Surrogate-model predictions

Calculations on rutile IrO2(100)/tetragonal MoSi2(001) with surrogate r²SCAN+rVV10 yield a work of separation of 3.51 J/m².
Calculations on cubic Co2MnGa(110)/orthorhombic FeSe2(101) with surrogate r²SCAN+rVV10 (remark: this method failed a lab check: work of separation) yield a work of separation of 2.12 J/m².
With surrogate r²SCAN+rVV10, we obtain for Imma MgB7(010) on Fm-3m SrF2(110) a work of separation of 1.72 J/m².
With surrogate r²SCAN+rVV10, we obtain for tetragonal Hf2Si(001)/α-MoB(001) a work of separation of 4.64 J/m².
Calculations on P6/mmm BaAg5(0001) on Im-3m Na(100) with surrogate r²SCAN+rVV10 yield a work of separation of 1.12 J/m².
Calculations on γ′-Cu3Al(100)/orthorhombic Li2PdO2(011) with surrogate r²SCAN+rVV10 (remark: this method failed a lab check: work of separation) yield a work of separation of 1.08 J/m².
Calculations on monoclinic TaON(100)/tetragonal HfO2(001) with surrogate r²SCAN+rVV10 yield a work of separation of 3.16 J/m².
Calculations on tetragonal Hf2Ge(101)/cubic RbCaF3(110) with surrogate r²SCAN+rVV10 (remark: this method failed a lab check: work of separation) yield a work of separation of 0.99 J/m².
With surrogate r²SCAN+rVV10, we obtain for orthorhombic ZrSi(010)/tetragonal Pb2ZrTiO6(110) [perovskite (100)] (remark: this method failed a lab check: work of separation) a work of separation of 1.15 J/m².
Calculations on the α-MoB-type WB(110)/Hf(0001) interface with surrogate r²SCAN+rVV10 (remark: this method has passed no lab check, and failed one on pairs that react) yield a work of separation of 4.81 J/m².
With surrogate r²SCAN+rVV10, we obtain for rhombohedral KTbS2(10-14)/trigonal CaMg2As2(10-11) a work of separation of 0.73 J/m².
Calculations on cubic YH2(111)/orthorhombic InVO4(010) with surrogate r²SCAN+rVV10 (remark: this method failed a lab check: work of separation) yield a work of separation of 2.04 J/m².
Calculations on fcc Al(110)/zircon-type NbBO4(100) with surrogate r²SCAN+rVV10 (remark: this method failed a lab check: work of separation) yield a work of separation of 1.56 J/m².
With surrogate r²SCAN+rVV10, we obtain for the rock salt-type HfC(001)/Pt(111) interface (remark: this method has passed no lab check, and failed one on pairs that react) a work of separation of 3.63 J/m².
Calculations on cubic AgBr(111)/rhombohedral NaErS2(0001) with surrogate r²SCAN+rVV10 yield a work of separation of 1.1 J/m².
With surrogate r²SCAN+rVV10, we obtain for P6/mmm LaCu2(0001) on P-3m1 Sc2C(10-10) a work of separation of 2.56 J/m².
With surrogate r²SCAN+rVV10, we obtain for cubic PtSn2(110)/cubic GaAs(110) (remark: this method failed a lab check: work of separation) a work of separation of 0.8 J/m².
With surrogate r²SCAN+rVV10, we obtain for cubic LiBr(100)/perovskite NdScO3(100) a work of separation of 0.67 J/m².
With surrogate r²SCAN+rVV10, we obtain for α-MoGe2(100)/cubic Li2Te(110) (remark: this method failed a lab check: work of separation) a work of separation of 0.71 J/m².
Calculations on cubic LuRh2(111)/hexagonal K3Bi(0001) with surrogate r²SCAN+rVV10 (remark: this method failed a lab check: work of separation) yield a work of separation of 1.14 J/m².
With surrogate r²SCAN+rVV10, we obtain for monoclinic Pt3Si(11-1)/rhombohedral NaBiO3(0001) (remark: this method failed a lab check: work of separation) a work of separation of 2.06 J/m².
Calculations on Fm-3m ScSe(100) on I-42d ZnCN2(110) with surrogate r²SCAN+rVV10 (remark: this method failed a lab check: work of separation) yield a work of separation of 0.77 J/m².
Calculations on ZrSi2-type HfGe2(010)/tetragonal Cr5B3(101) with surrogate r²SCAN+rVV10 yield a work of separation of 4.1 J/m².
With surrogate r²SCAN+rVV10, we obtain for the TiO2-terminated cubic perovskite-type SrTiO3(001)/CuZn(110) interface (remark: this method failed a lab check: a work of adhesion's change between two substrates) a work of separation of 0.93 J/m².